DyO$_{4}$N in Pcca; ML-r2SCAN (remark: without LO-TO splitting); highest zone-center phonon frequency: 1648 cm⁻¹
URa$_{2}$F$_{8}$ in C2/m; ML-r²SCAN+U; hole mass: 40 m_e